amorphous IGO (In:Ga = 50:50); ML-r²SCAN+rVV10 (remark: a learned potential made the glass); mean bond distance 2.036 Å
monoclinic As9 Pb8 Sc3 Se10 Sr2 (Cc, #9); ML-r²SCAN+rVV10 and r²SCAN; hole polaron binding energy 16.7 meV
cubic Fr4 H3 Nd3 O12 Po2 (F-43m, #216); ML-hybrid DFT (HSE06) (remark: 4f levels left out); estimated minimum direct band gap 3.10 eV
orthorhombic As2 Mo2 O11 Sn4 (Fddd, #70); ML-r²SCAN+U+rVV10; total magnetic moment per atom 0.000 μB/atom
orthorhombic rubidium tetracyanoplatinate (Rb2Pt(CN)4) (Imma, #74), H_i; ML-hybrid DFT (HSE06) (remark: further charges may be stable); (0/+) donor level below the conduction band 1.07 eV
Sc6ZnTe2 (P-62m); ML-r²SCAN+rVV10; elastic modulus c13 48 GPa
monoclinic Fe1 Li1 O8 Se2 (C2/m, #12); ML-hybrid DFT (HSE06); electronic polarizability α_e 15.0 Å³ per formula unit
orthorhombic Ba1 Cs12 Fr1 In3 Sb13 Tl3 (Fmm2, #42); ML-r²SCAN+rVV10; Young modulus 21.9 GPa
film of LiBr (100) on Mg4Ta2O9 (0001); ML-r²SCAN+rVV10; interface dipole potential 1.40 eV
monoclinic Rh1 Y2 Zn2 (C2/c, #15); ML-DFT (r2SCAN); spin-orbit-corrected cohesive energy E_coh 3.84 eV atom⁻¹
film of In (110) on InGaSb2 (001) [zincblende (100)]; ML-r²SCAN+rVV10; d_min (film–substrate) 2.87 Å
orthorhombic Mo5 Sn1 (Cmmm, #65); ML-DFT (r2SCAN); elastic modulus c33 373 GPa